Estimates for ideal, clean interfaces

cubic Sr₃SnO(100)/SiO₂(110) [I4̄2d] junction
functional: ML-predicted r²SCAN+rVV10
remark: this method failed a lab check: work of separation
work of separation: 2.34 J/m²

cubic PtIn₂(110)/orthorhombic MoO₃(100) junction
functional: ML-predicted r²SCAN+rVV10
remark: this method failed a lab check: work of separation
work of separation: 0.75 J/m²

tetragonal MnIr(101)/tetragonal V₃S(101) junction
functional: ML-predicted r²SCAN+rVV10
work of separation: 3.74 J/m²

C2/c Ta6S(100) on Im-3m Ta(110)
functional: ML-predicted r²SCAN+rVV10
work of separation: 4.31 J/m²

cubic NaF(100)/monoclinic Ba₃P₁₄(010) junction
functional: ML-predicted r²SCAN+rVV10
work of separation: 0.2 J/m²

tetragonal Ti₅Si₄(001)/cubic V₃Sb(110) junction
functional: ML-predicted r²SCAN+rVV10
work of separation: 4.93 J/m²

Fm-3m TaC(100) on P63/mmc Be(0001)
functional: ML-predicted r²SCAN+rVV10
work of separation: 2.02 J/m²

hexagonal Ti₃Al(0001)/cubic SmRh(111) junction
functional: ML-predicted r²SCAN+rVV10
work of separation: 3.62 J/m²

hexagonal HfB₂(101̄1)/cubic HfW₂(110) junction
functional: ML-predicted r²SCAN+rVV10
work of separation: 4.96 J/m²

orthorhombic PdGe(111)/orthorhombic Ti₃B₄(001) junction
functional: ML-predicted r²SCAN+rVV10
work of separation: 3.26 J/m²

Fm-3m TaN(100) on I4/mmm Gd2BiO2(103)
functional: ML-predicted r²SCAN+rVV10
work of separation: 1.91 J/m²

rhombohedral YOF(0001)/cubic Tl₂PtCl₆(111) junction
functional: ML-predicted r²SCAN+rVV10
work of separation: 0.41 J/m²